## monoclinic Ca$_{2}$TiO$_{4}$ in #8
ML-r²SCAN results
vibrational free energy (50 K): 63 meV/atom

## monoclinic Ba$_{2}$SrAs$_{2}$ in #14
ML-r2SCAN+rVV10 and r2SCAN results
elastic constant (C66): 13 GPa

## monoclinic Ca$_{2}$Si$_{3}$O$_{8}$ in #4
ML-r²SCAN results
largest shear thickness coupling k2: 1 %

## tetragonal K$_{4}$RuBi$_{4}$ in #124
ML-r²SCAN results
cohesive energy: 2.3 eV/atom